Neural-network predictions for known or invented materials (not simulated directly).

At the ML-r²SCAN+rVV10 level, amorphous B<sub>26</sub>N<sub>43</sub>C<sub>31</sub> (3.429 g/cc) (remark: a learned potential made the glass) shows a per-atom formation energy of -0.2 eV per atom.
At the ML-r²SCAN+rVV10 level, amorphous 93ZrO<sub>2</sub>–4.3Lu<sub>2</sub>O<sub>3</sub>–2.7Nb<sub>2</sub>O<sub>5</sub> (mol%) (remark: a learned potential made the glass) shows a per-atom formation energy of -3.6 eV per atom.
At the ML-r²SCAN+rVV10 level, amorphous 93WO<sub>3</sub>–7Ga<sub>2</sub>O<sub>3</sub> (mol%) (remark: a learned potential made the glass) shows a per-atom formation energy of -2.2 eV per atom.
According to ML-r²SCAN+rVV10, amorphous 29.6Al<sub>2</sub>O<sub>3</sub>–30.4Ta<sub>2</sub>O<sub>5</sub>–40HfO<sub>2</sub> (mol%) (remark: a learned potential made the glass) has a per-atom formation energy of -3.3 eV per atom.
At the ML-r²SCAN+rVV10 level, amorphous In20Ge8Se43S29 (remark: a learned potential made the glass) shows a per-atom formation energy of -0.3 eV per atom.
According to ML-r²SCAN+rVV10, amorphous Si<sub>0.6</sub>Te<sub>0.4</sub>O<sub>1.405</sub>N<sub>0.396</sub> (remark: a learned potential made the glass) has a per-atom formation energy of -1.9 eV per atom.
According to ML-r²SCAN+rVV10, amorphous Ge<sub>6</sub>Se<sub>62</sub>S<sub>32</sub> (remark: a learned potential made the glass) has a per-atom formation energy of 0.1 eV per atom.
According to ML-r²SCAN+rVV10, amorphous Ga63Ta26Se7Zr4 oxide (remark: a learned potential made the glass) has a per-atom formation energy of -2.4 eV per atom.
According to ML-r²SCAN+rVV10, amorphous 28.2La<sub>2</sub>O<sub>3</sub>–35.9HfO<sub>2</sub>–25.6PbO–10.3GeO<sub>2</sub> (mol%) (remark: a learned potential made the glass) has a per-atom formation energy of -3.2 eV per atom.
According to ML-r²SCAN+rVV10, amorphous Ge<sub>26</sub>Si<sub>22</sub>Se<sub>52</sub> (remark: a learned potential made the glass) has a per-atom formation energy of -0.2 eV per atom.
According to ML-r²SCAN+rVV10, amorphous 56.4SiO<sub>2</sub>–22.7Al<sub>2</sub>O<sub>3</sub>–20.9CaO (mol%) (remark: a learned potential made the glass) has a per-atom formation energy of -3.1 eV per atom.
At the ML-r²SCAN+rVV10 level, amorphous Sc57Sn26Mg17 oxide (remark: a learned potential made the glass) shows a per-atom formation energy of -3.1 eV per atom.
At the ML-r²SCAN+rVV10 level, amorphous P7Se64S29 (remark: a learned potential made the glass) shows a per-atom formation energy of 0.1 eV per atom.
At the ML-r²SCAN+rVV10 level, amorphous 75.9HfO<sub>2</sub>–21.5ZrO<sub>2</sub>–2.6Al<sub>2</sub>O<sub>3</sub> (mol%) (remark: a learned potential made the glass) shows a per-atom formation energy of -3.7 eV per atom.
At the ML-r²SCAN+rVV10 level, amorphous 55ZnO–45TiO<sub>2</sub> (mol%) (remark: a learned potential made the glass) shows a per-atom formation energy of -2.5 eV per atom.
At the ML-r²SCAN+rVV10 level, amorphous 44HfO<sub>2</sub>–33MgO–23ZrO<sub>2</sub> (mol%) (remark: a learned potential made the glass) shows a per-atom formation energy of -3.5 eV per atom.
At the ML-r²SCAN+rVV10 level, amorphous Si47H42N11 at 2.341 g/cm³ (remark: a learned potential made the glass) shows a per-atom formation energy of 0.0 eV per atom.
According to ML-r²SCAN+rVV10, amorphous Ge76Ga24 oxide (remark: a learned potential made the glass) has a per-atom formation energy of -1.8 eV per atom.
According to ML-r²SCAN+rVV10, amorphous 26.6Ta<sub>2</sub>O<sub>5</sub>–40.5GeO<sub>2</sub>–32.9HfO<sub>2</sub> (mol%) (remark: a learned potential made the glass) has a per-atom formation energy of -2.8 eV per atom.
According to ML-r²SCAN+rVV10, amorphous 54BaO–32TiO<sub>2</sub>–10HfO<sub>2</sub>–4ZrO<sub>2</sub> (mol%) (remark: a learned potential made the glass) has a per-atom formation energy of -3.4 eV per atom.
At the ML-r²SCAN+rVV10 level, amorphous Si<sub>25</sub>Ti<sub>45</sub>Te<sub>30</sub> (remark: a learned potential made the glass) shows a per-atom formation energy of -0.4 eV per atom.
At the ML-r²SCAN+rVV10 level, amorphous 36.8In<sub>2</sub>O<sub>3</sub>–30.1HfO<sub>2</sub>–13.5Ga<sub>2</sub>O<sub>3</sub>–19.5MgO (mol%) (remark: a learned potential made the glass) shows a per-atom formation energy of -2.4 eV per atom.
According to ML-r²SCAN+rVV10, amorphous 83.1HfO<sub>2</sub>–12.4Al<sub>2</sub>O<sub>3</sub>–4.5GeO<sub>2</sub> (mol%) (remark: a learned potential made the glass) has a per-atom formation energy of -3.5 eV per atom.
According to ML-r²SCAN+rVV10, amorphous Al47Co38La15 oxide (remark: a learned potential made the glass) has a per-atom formation energy of -2.8 eV per atom.
At the ML-r²SCAN+rVV10 level, amorphous 89.5WO<sub>3</sub>–10.5Sc<sub>2</sub>O<sub>3</sub> (mol%) (remark: a learned potential made the glass) shows a per-atom formation energy of -2.5 eV per atom.
At the ML-r²SCAN+rVV10 level, amorphous 59.3Ta<sub>2</sub>O<sub>5</sub>–37.4ZrO<sub>2</sub>–3.3Nb<sub>2</sub>O<sub>5</sub> (mol%) (remark: a learned potential made the glass) shows a per-atom formation energy of -3.1 eV per atom.
According to ML-r²SCAN+rVV10, amorphous Zn59Zr24Sn11Sb6 oxide (remark: a learned potential made the glass) has a per-atom formation energy of -2.2 eV per atom.
At the ML-r²SCAN+rVV10 level, amorphous As<sub>42</sub>S<sub>54</sub>Se<sub>4</sub> (remark: a learned potential made the glass) shows a per-atom formation energy of -0.1 eV per atom.
According to ML-r²SCAN+rVV10, amorphous Si46Zr28Hf26 oxide (remark: a learned potential made the glass) has a per-atom formation energy of -3.3 eV per atom.
According to ML-r²SCAN+rVV10, amorphous 44.3In<sub>2</sub>O<sub>3</sub>–19.7Al<sub>2</sub>O<sub>3</sub>–23WO<sub>3</sub>–13.1ZnO (mol%) (remark: a learned potential made the glass) has a per-atom formation energy of -2.2 eV per atom.
At the ML-r²SCAN+rVV10 level, amorphous Si80B20 oxynitride with 35% N (remark: a learned potential made the glass) shows a per-atom formation energy of -2.1 eV per atom.
At the ML-r²SCAN+rVV10 level, amorphous Si<sub>0.92</sub>Al<sub>0.05</sub>B<sub>0.03</sub>O<sub>0.404</sub>N<sub>1.038</sub> (remark: a learned potential made the glass) shows a per-atom formation energy of -1.5 eV per atom.